Values estimated by a neural network for real and hypothetical materials:

With ML-r2SCAN meta-GGA, we obtain for monoclinic Hf4Fe3Rh (#10) an intraband plasma frequency of 3.67 eV.
With ML-r2SCAN meta-GGA, we obtain for glassy tellurium aluminum tantalum oxide (Te0.6Al0.25Ta0.15O1.95) (remark: a learned potential made the glass) an estimated bandgap with tail states of 2.68 eV.
With ML-r2SCAN meta-GGA, we obtain for trigonal AuSi3C4As (#156) an electronic contribution to the dielectric constant of 9.0.
Calculations on tetragonal BaNb5CrN6 (#122) with ML-r2SCAN meta-GGA yield an intraband plasma frequency of 2.40 eV.
With ML-r²SCAN with HSE06 band edges, we obtain for Mo2B on a GaAs(001) substrate (remark: this method failed a lab check) a barrier height Φ_Bn of 0.63 eV.
Calculations on amorphous Al0.6Zr0.4O1.7 on monolayer WSe2 with ML-r²SCAN with hybrid band edges (remark: a learned potential made the glass; this method failed a lab check) yield a CBO (Al0.6Zr0.4O1.7 relative to WSe2) of 1.34 eV.
With ML-r2SCAN meta-GGA, we obtain for tetragonal Y5ScZnS5 (#87) a resistivity ρ at 300 K of 37.1 μΩ-cm.
With ML-r²SCAN+rVV10, we obtain for glassy indium zinc zirconium oxide (In0.48Zn0.43Zr0.09O1.33) (remark: a learned potential made the glass) a per-atom formation energy of -1.89 eV per atom.